Estimates, from a fitted model

Table. ML-estimated formation enthalpy per atom [eV/at.].
Ta₂NiF₁₂: -3.13
NH₄FeSe₂O₈: -0.94
NdLiF₄: -4.04
Pd₅Lu: -0.51
Mo0.25Zr0.75Br3.1: -1.42
Pd₄Ba₃: -0.61
Bi2Se1.52Te1.48: -0.22
RbCs₂GeICl₆: -1.66
Zr₇Fe₁₀ (Aea2): -0.23
TeS₂: 0.00
Li₂H₈SO₄: -1.17
Cu₃Te₂H₂O₁₀: -1.06
IrF₄: -1.48
ErRb₂KCl₆: -2.45
TeNi₆O₈: -1.21
CrK₂Se₄: -0.87
F6Rb2Zn: -2.33
SiPd₂Pt₂F₁₆: -1.86
InAlCl6: -1.61
NdCo₀.₈₅Fe₀.₁₅O₂.₉₈₅: -2.60
HfZnF₆ (R3̄): -3.55
PtNi₂: -0.09
RhLa: -0.71
VH₅: 0.07
Ag₁.₈₈₁₆Li₀.₀₇₈₄S: -0.16
Cs₂Se₂ (P6̄2m): -1.14
Pt₁₅Mn₃Zr₂S₆: -0.61
Nb3.8As0.2 (Pm-3n): -0.08
Bi₆Nb₂CaSeO₁₈: -1.81
K3Ba2H2I2Cl3: -1.84
HfTe2Pd3Se6: -0.57
Au₂SrF₈: -1.98